ML-HSE06 predicts that a-Ga12Ge8S80 (remark: a learned potential made the glass) has a predicted gap without tail states of 2.6 eV.
ML-r²SCAN+rVV10 with HSE06 band edges predicts that SnO2 (100) with a MgH2 (100) overlayer, coincidence cell 2 has a valence offset (film less substrate) of 0.7 eV.
ML-r²SCAN gives hexagonal ordered K0.25Na0.75BiClF3 (P63/mmc) (remark: without LO-TO splitting) a top optical phonon of 486 cm⁻¹.
ML-r²SCAN predicts that a-Ti0.57Sc0.31Sr0.12OxNy (N/(N+O) = 0.3) (remark: a learned potential made the glass) has a formation energy of -2.5 eV/atom.
ML-r²SCAN predicts that a neutral Mn monovacancy in rhombohedral Mn11GaCoRh2 (R3m) (Mn-rich) has a defect formation energy of 1.0 eV.
ML-r²SCAN+rVV10 predicts that Ba3V2O8 (0001) with a TaTe2 (20-1) overlayer (remark: this method failed a lab check) has a work of separation of 0.3 J/m².
ML-r²SCAN with HSE06's shift gives a-SiO2-Al2O3-ZrO2-B2O3 (28.9 mol% ZrO2, 15.7 mol% Al2O3 and 4.8 mol% B2O3, balance SiO2) (remark: a learned potential made the glass; this method failed a lab check) a predicted Tauc gap of 5.7 eV.
ML-PBEsol predicts that orthorhombic Ca2ScCoSiSn (Ima2) has an energy of formation of -0.5 eV per atom.
ML-r²SCAN+U predicts that the (01-1) surface of Ta3Ga2As3S9O9 (P-1) has a surface energy of 0.2 J/m².
ML-r²SCAN+rVV10 gives La3TaO7 (001) with a hexagonal Co (0001) overlayer (remark: this method failed a lab check) a work of separation of 1.4 J/m².
ML-r²SCAN+rVV10 predicts that La(111) on WB(110) (α-MoB structure) (remark: this method failed a lab check) has a work of separation of 3.1 J/m².
ML-HSE06 gives monoclinic BaTa6O16 (Cm) a predicted band gap of 4.5 eV.